Rough figures, taken from calculations and perturbed at random.

As for a P–N defect pair (P(N)–N(i)) in wurtzite GaN, the binding energy (positive if they attract) (between neutral defects) with approximate DFT-HSE06 comes out at 0.05 eV.
Evaluating the binding energy (positive if they attract) (between neutral defects) for an Al–N defect pair (Al(Hf)–N(O)) in ordered Hf0.5Zr0.5O2 (Pc, alloy in an ordered configuration) with approximate DFT-HSE06 gives about 1.74 eV.
Using approximate DFT-HSE06, we find that the binding energy (positive if they attract) (between neutral defects) for a F–Zr defect pair (F(O)–Zr(Hf)) in HfO2 (Pca2_1) is about -0.1 eV.
The binding energy (positive if they attract) (between neutral defects) obtained with approximate DFT-HSE06 for Mg on Hf's site next to Sr on Hf's site in monoclinic HfO2 (P21/c) (remark: the host may rearrange around Mg_Hf–Sr_Hf(0); the host may rearrange around Sr_Hf(0)) is about 1.4 eV.
Evaluating the binding energy (positive if they attract) (between neutral defects) for Bi on Ge's site next to Sn on Ge's site in diamond-cubic Ge (Fd-3m) with approximate DFT-HSE06 gives 0.08 eV.
Using approximate DFT-HSE06, we find that the binding energy (positive if they attract) (between neutral defects) for a Mg–Ti defect pair (Mg(Al)–Ti(Al)) in corundum (Al2O3) is about 3.86 eV.
Checked the approximate DFT-HSE06 binding energy (positive if they attract) (between neutral defects) for a Mg–vacancy defect pair (Mg(In)–Vac(O)) in bixbyite In2O3 (Ia-3) and got about 2.7 eV.
We consider Ba on Hf's site next to Nb on Hf's site in monoclinic HfO2 (P21/c) (remark: the host may rearrange around Ba_Hf(0)), for which the approximate DFT-HSE06 binding energy (positive if they attract) (between neutral defects) is about 2.87 eV.
The approximate DFT-HSE06 data give the binding energy (positive if they attract) (between neutral defects) for a Cl–vacancy defect pair (Cl(S)–Vac(Zn)) in zinc-blende ZnS (F-43m) as 3.45 eV.
The binding energy (positive if they attract) (between neutral defects) that approximate DFT-HSE06 assigns to a C–Y defect pair (C(O)–Y(Al)) in alpha-Al2O3 is 0.0 eV.
The entry for Li on Ga's site next to P on N's site in wurtzite GaN (P63mc) (remark: Li_Ga–P_N can rearrange into a lower defect) records the approximate DFT-HSE06 binding energy (positive if they attract) (between neutral defects) as about 1.6 eV.
Note that the approximate DFT-HSE06 binding energy (positive if they attract) (between neutral defects) for a B–Sn defect pair (B(Si)–Sn(Ge)) in zinc-blende Si0.5Ge0.5 (alloy in an ordered configuration) (remark: B_Si–Sn_Ge(-1) can rearrange into a lower defect; B_Si(-1) can rearrange into a lower defect; Sn_Ge(0) can rearrange into a lower defect) is 0.50 eV.
